Approximate values from a learned model for materials that may not exist (not simulated directly)

Calculations on Zr$_{\mathrm{Nb}}$ in Nb$_3$AgO$_8$ (#4) with ML-r²SCAN, against HSE06's band edges yield a deepest defect level measured from the nearest band edge of 0.6 eV.

Calculations on Co on In's site in InS (Pnnm) with ML-r²SCAN, against HSE06's band edges yield a deepest defect level measured from the nearest band edge of 0.9 eV.

With ML-r²SCAN, against HSE06's band edges, we obtain for Li$_{\mathrm{i}}$ in Be$_4$CdTe$_5$ (#82) a deepest defect level measured from the nearest band edge of 0.33 eV.

Calculations on La$_{\mathrm{Th}}$ in ThO$_2$ (thorium dioxide) (#14) with ML-r²SCAN, against HSE06's band edges yield a deepest defect level measured from the nearest band edge of 0.9 eV.

Calculations on In$_{\mathrm{Sr}}$ in SrAl$_4$O$_7$ (strontium dialuminate) (#15) with ML-r²SCAN, against HSE06's band edges yield a deepest defect level measured from the nearest band edge of 2.0 eV.

With ML-r²SCAN+rVV10, against HSE06's band edges, we obtain for interstitial H in Sr3In2P4 (Pnnm) a deepest defect level measured from the nearest band edge of 0.30 eV.

Calculations on Bi$_{\mathrm{i}}$ in Al$_2$ZnSiN$_4$ (#7) with ML-r²SCAN, against HSE06's band edges yield a deepest defect level measured from the nearest band edge of 1.7 eV.

Calculations on interstitial N in Zn2CdTeS2 (Cmc21) with ML-r²SCAN+rVV10, against HSE06's band edges yield a deepest defect level measured from the nearest band edge of 0.9 eV.

Calculations on Fe$_{\mathrm{Al}}$ in TiAlScO$_5$ (#129) with ML-r²SCAN, against HSE06's band edges yield a deepest defect level measured from the nearest band edge of 1.5 eV.

Calculations on Zr on V's site in V2O5 (Pnma) with ML-r²SCAN+rVV10, against HSE06's band edges yield a deepest defect level measured from the nearest band edge of 1.6 eV.

With ML-r²SCAN, against HSE06's band edges, we obtain for Ce$_{\mathrm{Hf}}$ in CeHf$_3$O$_8$ (#2) a deepest defect level measured from the nearest band edge of 0.9 eV.

Calculations on Ag$_{\mathrm{Hg}}$ in Nb$_2$Hg$_2$O$_7$ (#15) with ML-r²SCAN, against HSE06's band edges yield a deepest defect level measured from the nearest band edge of 1.4 eV.